Properties predicted by machine learning:

Br6K2Pd (P21/c) was studied in ML-r²SCAN+rVV10, where its bulk modulus B_0 equals 17.2 GPa.
Within ML-DFT-r2SCAN, Ba6MgAlAu6 (F-43m) is found to have a bulk modulus B_0 of 34.1 GPa.
Within ML-r²SCAN+rVV10, Ba3MnSr (Cc) is found to have a bulk modulus B_0 of 10.6 GPa.
BeAl4As2P2Se (C2) was studied in ML-DFT-r2SCAN, where its bulk modulus B_0 equals 79 GPa.
Within ML-r²SCAN+rVV10, AlBHf (Cmcm) is found to have a bulk modulus B_0 of 163 GPa.
Sr13Sn6Bi39 (Amm2) was studied in ML-DFT-r2SCAN, where its bulk modulus B_0 equals 35.9 GPa.
AgBaNbRu2Se8 (P-4) was studied in ML-r²SCAN+rVV10, where its bulk modulus B_0 equals 37.6 GPa.
Within ML-DFT-r2SCAN, CaGa5PtRh2Sn (Fm-3) is found to have a bulk modulus B_0 of 110 GPa.